ML-r2SCAN with HSE06 band edges gives PtIn2 on GaP(110) (remark: this method failed a lab check) an n-SBH of 1.42 eV. ML-r2SCAN+U gives Pb3Cu8ZnO8 (C2) an electron effective mass of 0.85 m₀. ML-r2SCAN+rVV10 predicts that double-layer ThTe2I2 (remark: this method failed a lab check) has an energy per unit area required to separate the layers of 0.214 J m-2. ML-HSE06 hybrid DFT predicts that Li_Mg in Li2MgCl4 (R-3c, #167) (remark: further charges may be stable) has a (0/1−) thermodynamic transition level above the valence band edge of 0.85 eV.